Predictions of a model fitted to DFT for known or invented materials:

ML-r2SCAN shifted to the HSE06 gap run on CdSc₂O₄ (Fd-3m, no. 227) finished: photon energy hν at the 1 per micron onset of direct absorption = 4.5 eV